Machine-learning estimates, not calculations

Within ML-estimated r2SCAN+rVV10, WSi2(001) (I4/mmm)/Hf(10-10) (P6_3/mmc) is found to have a work of separation of 4.43 J/m². Within ML-estimated r2SCAN+rVV10, Ta(110) (Im-3m)/Zr2Se(110) (Pnnm) is found to have a work of separation of 3.06 J/m².